Rb3Cd2Br7 (I4/mmm) by ML-DFT-r2SCAN → bulk modulus B 22.1 GPa